Surrogate-model predictions

Formula & Space group & System & Theory & Remark & Result \\
\hline
4H-SiC & - & substitutional Cl on the C site with Ti occupying one Si site as its nearest neighbour & ML-estimated HSE06 & shallow levels aren't counted & ε(+1/0) referenced to the valence band edge 2.64 eV \\
alpha-Al2O3 & R-3c & Sn occupying one Al site with one Ta atom in place of a host Al atom as its nearest neighbour & estimated HSE06 & - & binding energy (positive if they attract) (Sn_Al(-1) + Ta_Al(+1) → Sn_Al–Ta_Al(0)) 1.6 eV \\
monoclinic ZrO2 & - & Al on the Zr site next to Si substituting for Zr & estimated HSE06 & shallow levels aren't counted & E_C − ε(-1/-3) 0.16 eV \\
monoclinic HfO2 & P21/c & first-neighbour pair formed by Nb on the Hf sublattice and a single Co interstitial & ML-HSE06 & shallow levels aren't counted & E(+4/+3) − E_VBM 1.21 eV \\
c-Si & - & nearest-neighbor pair of gold on the silicon site and gold substituting for silicon & surrogate HSE06 & shallow levels aren't counted & charge transition level (+1/0) below the conduction band minimum 1.07 eV \\
alpha-quartz SiO2 & - & extra H atom between lattice sites paired with a single Cu interstitial at nearest-neighbour distance & estimated HSE06 & shallow levels aren't counted & (0/-2) level measured from the valence band maximum 7.19 eV \\
bixbyite Sc2O3 & - & +2 state of Zr(i) & estimated HSE06 & - & energy barrier for diffusion (excluding formation) 2.23 eV \\
wurtzite BeO & - & complex of a Hf atom occupying a Be site and Te on the O site & estimated HSE06 & shallow levels aren't counted & E_C − ε(-2/-4) 0.25 eV \\